Rough figures, taken from calculations and perturbed at random.

The GB segregation energy E<sub>seg</sub> per defect that approximate r2SCAN (Ansatz, relaxing) assigns to a Cu Σ3(111) grain boundary with vacancies at both the loose site and the tight site (4-fold supercell) is about -0.04 eV.
For Ta replacing Zr next to a vacancy on the Zr sublattice in monoclinic zirconia (remark: v_Zr can rearrange into a lower defect), the E<sub>b</sub> for (Ta<sub>Zr</sub>–V<sub>Zr</sub>) (q = -3) formed from Ta<sub>Zr</sub> (q = +1) + V<sub>Zr</sub> (q = -4) (energy cost of separating the pair) at the approximate DFT (r2SCAN) level of theory is 0.94 eV.
With approximate hybrid DFT (HSE06), the E<sub>b</sub> for E<sub>F</sub> = E<sub>v</sub> + E<sub>g</sub>/2 (energy cost of separating the pair) for Sn on In's site next to W on In's site in InGaZnO4 (P2/m, an ordered alloy) (remark: Sn_In–W_In(+4) may not be converged; W_In(+3) may not be converged) is -1.05 eV.
According to approximate DFT (r2SCAN), the E<sub>seg</sub> (relative to bulk InP) for Ga replacing Al or In at the interface of In<sub>0.5</sub>Al<sub>0.5</sub>As grown on InP(001) (sheet concentration of 0.72×10¹⁴ atoms/cm²) equals -0.07 eV.
For the E<sub>m</sub> (3D, upper bound) for diffusion of interstitial Ge in ordered crystalline IGZO (P2/m, +4 charge state) (remark: In r2SCAN a form with the displaced host atom further from the guest, or the host further rearranged, lies up to 0.9 eV below the lowest compact form), the approximate DFT (r2SCAN) value is about 2.38 eV.
The approximate DFT (r2SCAN) number for the partition energy in Si<sub>0.5</sub>Ge<sub>0.5</sub> relative to Si of Pb substituting for Ge or Si at the Si<sub>0.5</sub>Ge<sub>0.5</sub>/Si(110) heterointerface (sheet concentration of 1.19×10¹⁴ atoms/cm²) (remark: the alloy is an ordered stand-in) is 0.06 eV.
Note on the Sr<sub>0.5</sub>Pb<sub>0.5</sub>Zr<sub>0.5</sub>Hf<sub>0.5</sub>O<sub>3</sub>/CaZr<sub>0.75</sub>Sn<sub>0.25</sub>O<sub>3</sub> heterojunction on Sr<sub>0.5</sub>Pb<sub>0.5</sub>Zr<sub>0.5</sub>Hf<sub>0.5</sub>O<sub>3</sub>(001): valence band offset ΔE<sub>v</sub> (positive if lower in CaZr<sub>0.75</sub>Sn<sub>0.25</sub>O<sub>3</sub>) with approximate dielectric-dependent hybrid + SOC is about 1.2 eV.
Using approximate hybrid DFT (HSE06), we find that the E<sub>b</sub> for neutral pair from neutral constituents (energy cost of separating the pair) for F replacing O next to N replacing O in hexagonal lanthanum oxide (P-3m1) (remark: a level of F_O(0) may be missing) is about 3.1 eV.
Property: E<sub>b</sub> for (C<sub>O</sub>–N<sub>O</sub>) (q = 0) formed from C<sub>O</sub> (q = +1) + N<sub>O</sub> (q = -1) (energy cost of separating the pair); system: C replacing O next to N replacing O in ordered Hf<sub>0.5</sub>Zr<sub>0.5</sub>O<sub>2</sub> (Pc, long-range-ordered alloy) (remark: a level of C_O–N_O may be missing); approximate PBE0 value: about 1.86 eV.
The approximate r2SCAN with HSE06 band edges prediction for the Schottky barrier Φ<sub>n</sub> of Ni3Ge on AlGaN2(0001) (remark: this method failed its lab check) is about 2.34 eV.
System: P for Si in the film (site 3, with 3 Ti, 1 Ge and 2 Si as neighbours) at a contact of amorphous Ti0.50(Si,Ge)0.50 on Si0.5Ge0.5, sample 17; functional: approximate r2SCAN (VASP, relaxed); segregation energy E<sub>seg</sub> from the bulk: -0.76 eV.
